Machine-learning estimates, not calculations

ML-HSE06 hybrid DFT predicts that the As(W)–Zn(W) complex in 2H-WS₂ has a binding energy (positive if they attract) (As_W(-1) + Zn_W(-2) → As_W–Zn_W(-3)) of -0.73 eV.
ML-HSE06 hybrid DFT predicts that the As(Ge)–Nb(Ge) complex in rutile GeO₂ in No. 136 has a binding energy (positive if they attract) (Fermi level at the valence band's top) of -0.23 eV.
estimated HSE06 hybrid DFT gives the Cuᵢ–Oᵢ complex in monoclinic ZrO₂ a binding energy (positive if they attract) (Fermi level at the conduction band's bottom) of 0.09 eV.
ML-predicted HSE06 hybrid DFT gives the Ba(Hf)–Li(Hf) complex in monoclinic HfO₂ a binding energy (positive if they attract) (between neutral defects) of 2.28 eV.
ML-HSE06 hybrid DFT gives the Lu(Hf)–V(O) complex in ordered Hf₀.₅Zr₀.₅O₂ in No. 7 (ordered alloy structure) a binding energy (positive if they attract) (Lu_Hf(-1) + v_O(0) → Lu_Hf–v_O(-1)) of 0.01 eV.
ML-HSE06 hybrid DFT gives B on In's site next to P on In's site in zinc-blende InP in F-43m a binding energy (positive if they attract) (Fermi level at mid-gap) of 0.02 eV.
ML-HSE06 hybrid DFT predicts that the Hf(Ga)–Liᵢ complex in beta-Ga₂O₃ has a binding energy (positive if they attract) (Hf_Ga(+1) + Li_i(+1) → Hf_Ga–Li_i(+2)) of -0.39 eV.
estimated HSE06 hybrid DFT gives the Mo(C)–Hᵢ complex in diamond (C) a binding energy (positive if they attract) (between neutral defects) of 2.29 eV.
ML-estimated HSE06 hybrid DFT gives the F(O)–Mo(Ti) complex in rutile TiO₂ in No. 136 a binding energy (positive if they attract) (Fermi level at mid-gap) of -0.13 eV.
ML-estimated HSE06 hybrid DFT gives As on N's site next to F on N's site in Si2N2O in Cmc21 a binding energy (positive if they attract) (As_N(0) + F_N(+2) → As_N–F_N(+2)) of 0.51 eV.
estimated HSE06 hybrid DFT gives the Sb(Si)–V(Si) complex in α-quartz SiO₂ in No. 154 a binding energy (positive if they attract) (Sb_Si(-1) + v_Si(-2) → Sb_Si–v_Si(-3)) of 3.12 eV.
surrogate HSE06 hybrid DFT gives interstitial Fe next to interstitial Zn in wurtzite ZnO in P63mc a binding energy (positive if they attract) (Fermi level at the conduction band's bottom) of 0.45 eV.
ML-predicted HSE06 hybrid DFT predicts that Re on Sn's site next to interstitial F in rutile SnO2 in P42/mnm has a binding energy (positive if they attract) (Re_Sn(+2) + F_i(-1) → Re_Sn–F_i(+1)) of 1.05 eV.
estimated HSE06 hybrid DFT gives the F(O)–Ga(O) complex in bixbyite In₂O₃ a binding energy (positive if they attract) (F_O(+1) + Ga_O(+5) → F_O–Ga_O(+6)) of -1.24 eV.
ML-HSE06 hybrid DFT predicts that the Be(Ga)–Hᵢ complex in zinc-blende GaAs in No. 216 has a binding energy (positive if they attract) (Fermi level at the valence band's top) of 0.74 eV.
ML-predicted HSE06 hybrid DFT predicts that the Y(In)–Zn(In) complex in CuAu-type In₀.₅Ga₀.₅As (ordered alloy structure) has a binding energy (positive if they attract) (Y_In(0) + Zn_In(-1) → Y_In–Zn_In(-1)) of 0 eV.
ML-HSE06 hybrid DFT gives the Sb(Al)–V(O) complex in sapphire (Al₂O₃) a binding energy (positive if they attract) (Fermi level at the conduction band's bottom) of 2.78 eV.
ML-predicted HSE06 hybrid DFT gives the Be(Y)–Ge(Y) complex in cubic Y₂O₃ in No. 206 a binding energy (positive if they attract) (Be_Y(0) + Ge_Y(+1) → Be_Y–Ge_Y(+1)) of 0.8 eV.
surrogate HSE06 hybrid DFT predicts that the B(Al)–Sn(Al) complex in wurtzite AlN has a binding energy (positive if they attract) (between neutral defects) of 0.48 eV.
ML-estimated HSE06 hybrid DFT gives the Ge(Ga)–In(Ga) complex in zinc-blende GaP a binding energy (positive if they attract) (Ge_Ga(+1) + In_Ga(0) → Ge_Ga–In_Ga(+1)) of 0.02 eV.
ML-estimated HSE06 hybrid DFT gives the Cu(W)–Ta(W) complex in 2H-WSe₂ a binding energy (positive if they attract) (Cu_W(0) + Ta_W(-1) → Cu_W–Ta_W(-1)) of 0.15 eV.
estimated HSE06 hybrid DFT gives Sc on Si's site next to a vacancy of N in β-Si3N4 in P63/m a binding energy (positive if they attract) (between neutral defects) of 4.42 eV.
surrogate HSE06 hybrid DFT predicts that the I(Te)–W(Zn) complex in sphalerite ZnTe has a binding energy (positive if they attract) (Fermi level at mid-gap) of 0.38 eV.
ML-estimated HSE06 hybrid DFT predicts that the C interstitial neighboring the vanadium interstitial in h-BN in No. 194 has a binding energy (positive if they attract) (between neutral defects) of 4.51 eV.
ML-estimated HSE06 hybrid DFT gives the Zn(Ge)–Feᵢ complex in diamond-cubic Ge a binding energy (positive if they attract) (Fermi level at the conduction band's bottom) of 0.55 eV.
ML-predicted HSE06 hybrid DFT predicts that the I(Si)–Crᵢ complex in zinc-blende Si₀.₅Ge₀.₅ (ordered alloy structure) has a binding energy (positive if they attract) (between neutral defects) of 0.9 eV.
surrogate HSE06 hybrid DFT predicts that the F(O)–Na(Ga) complex in Ga1 In1 O4 Zn1 in No. 10 (ordered alloy structure) has a binding energy (positive if they attract) (F_O(+1) + Na_Ga(-1) → F_O–Na_Ga(0)) of 1.11 eV.
surrogate HSE06 hybrid DFT predicts that the In(C)–Nᵢ complex in 4H-SiC in No. 186 has a binding energy (positive if they attract) (In_C(+1) + N_i(+1) → In_C–N_i(+2)) of 0.93 eV.
ML-estimated HSE06 hybrid DFT gives the Al(As)–S(As) complex in zinc-blende AlAs a binding energy (positive if they attract) (Al_As(+1) + S_As(+1) → Al_As–S_As(+2)) of -0.14 eV.
ML-HSE06 hybrid DFT predicts that the Mnᵢ–Mnᵢ complex in Si-I has a binding energy (positive if they attract) (Mn_i(+1) + Mn_i(+1) → Mn_i–Mn_i(+2)) of 0.77 eV.
ML-HSE06 hybrid DFT gives P on N's site next to Sn on Ga's site in wurtzite GaN in P63mc a binding energy (positive if they attract) (Fermi level at the valence band's top) of -0.23 eV.
ML-predicted HSE06 hybrid DFT predicts that Sc on Mo's site next to Ta on Mo's site in 2H-MoS2 in P63/mmc has a binding energy (positive if they attract) (between neutral defects) of -0.11 eV.